Q: What does ML-r²SCAN with HSE06 band edges give for a PtZn contact on BeTe(001) (remark: this method failed a lab check)?
A: The Schottky barrier to the conduction band is 1.82 eV.

Task: estimate the ML-r²SCAN+rVV10 result for a neutral Se vacancy in V5Se4 in C2/m (Se-rich).
Answer: E_form 4.01 eV

Task: estimate the ML-r²SCAN result for a V(Cd) (q = 0) center in LiCd3 in Pm-3m (at the Cd-rich extreme).
Answer: E_form 0.51 eV

Task: estimate the ML-r²SCAN result for amorphous (La2O3)0.48(Nb2O5)0.34(Al2O3)0.18 (remark: a learned potential made the glass).
Answer: total dielectric constant (electronic + ionic) 20.9

Q: What does ML-r²SCAN give for CuAmO3 in R-3?
A: The estimated electronic band gap is 0.00 eV.

Task: estimate the ML-r²SCAN result for a dilute P solute in Ti in P63/mmc.
Answer: ΔH_sol (elemental solute reference) -1.82 eV

Task: estimate the ML-HSE06 on a learned potential's paths result for scandium diffusion via vacancies in Sc2Sn2O7 in P4_12_12 (ion charge: 3, path: the easiest).
Answer: activation barrier for hopping 2.30 eV

Task: estimate the ML-r²SCAN result for the (001) surface of BaMg5Ge2 in Immm.
Answer: surface formation energy 0.73 J m⁻²

Task: estimate the ML-r²SCAN+rVV10 with HSE06 band edges result for tetragonal AgTaF6(110)/tetragonal SnO2(100), coincidence cell 2.
Answer: barrier height for holes going from AgTaF6 to SnO2 1.05 eV

Task: estimate the ML-r²SCAN result for Co6P5Ge in Cmmm.
Answer: G 88 GPa

Q: What does ML-r²SCAN+rVV10 give for bilayer La2GeI2 (group 166) (remark: this method failed a lab check)?
A: The reversible work of separation per unit interface area is 0.197 J m⁻².

Task: estimate the ML-r²SCAN result for Al3Fe6Cu3RuPb2N in I4/mmm.
Answer: estimated electronic band gap 0.00 eV

Task: estimate the ML-HSE result for a Zr(Tb) center in TbSF in P4/nmm (remark: further charges may be stable; 4f levels left out).
Answer: donor level (0/+) above Ev 2.03 eV

Q: What does ML-r²SCAN with hybrid band edges give for Ta0.8Ti0.2O2.4 deposited on MoTe2 monolayer (remark: a learned potential made the glass; this method failed a lab check)?
A: The barrier height for electrons going from MoTe2 to Ta0.8Ti0.2O2.4 is 0.32 eV.

Task: estimate the ML-r²SCAN+rVV10 result for Mg2HgSeS2 in Cmc2_1.
Answer: estimated electronic band gap 2.15 eV

Q: What does ML-HSE give for the (101) surface of Bi3AsS3 in P21/m (from the bulk band edges)?
A: The IP is 5.24 eV.